# A fitted model's guesses

1. NaBr(110)/ZnRh2O4(110), lattice match 2: ML-r²SCAN+rVV10 with HSE06 band edges valence offset (film less substrate) -1.74 eV
2. NaInS2(10-14)/monoclinic HfZrO4(001) [ferroelectric hafnia (100)]: ML-r²SCAN+rVV10 with HSE06 band edges valence offset (film less substrate) 1.68 eV
3. PbO(100)/rhombohedral InSe(0001): ML-r²SCAN+rVV10 with HSE06 band edges valence offset (film less substrate) 0.04 eV
4. SrSb2O6(10-12)/YN(100): ML-r²SCAN+rVV10 with HSE06 band edges valence offset (film less substrate) -3.37 eV
5. CaO2H2(0001)/ZrCoBi(100): ML-r²SCAN+rVV10 with HSE06 band edges valence offset (film less substrate) -3.98 eV
6. Pm-3m TlCl(100) on P-1 HfZrO4(001) [baddeleyite (001)]: ML-r²SCAN+rVV10 with HSE06 band edges valence offset (film less substrate) 2.05 eV
7. Ba2ZnN2(001)/SrTiO3(110), lattice match 2: ML-r²SCAN+rVV10 with HSE06 band edges valence offset (film less substrate) 2.92 eV
8. R-3m CdCl2(0001) on I-42d SiO2(101): ML-r²SCAN+rVV10 with HSE06 band edges valence offset (film less substrate) 1.39 eV
9. CuAlSe2(110)/hexagonal MoS2(0001): ML-r²SCAN+rVV10 with HSE06 band edges valence offset (film less substrate) -0.23 eV
10. CaMg2N2(10-11)/AcOCl(001): ML-r²SCAN+rVV10 with HSE06 band edges valence offset (film less substrate) 4.27 eV
11. P-3m1 HfS2(0001) on F-43m AlAs(110): ML-r²SCAN+rVV10 with HSE06 band edges valence offset (film less substrate) -1.01 eV
12. R-3c NdAlO3(0001) on P-3m1 Pr2O3(01-11), fit 2: ML-r²SCAN+rVV10 with HSE06 band edges (remark: 4f levels left out) valence offset (film less substrate) -1.00 eV